Estimates for ideal, clean interfaces

We ran estimated r²SCAN+rVV10 on Fm-3m Ir(100) on R3c BiFeO3(11-20) (remark: this method failed a lab check: work of separation) and found that its W_sep is 2.42 J/m^2. We ran estimated r²SCAN+rVV10 on tetragonal AlInAs2(100) [zincblende (110)] with a tetragonal LaCuOS(001) overlayer and found that its W_sep is 1.19 J/m^2.